CoNTaO6 (P42nm)
functional: ML-DFT-r2SCAN
Θ_CW: -45 K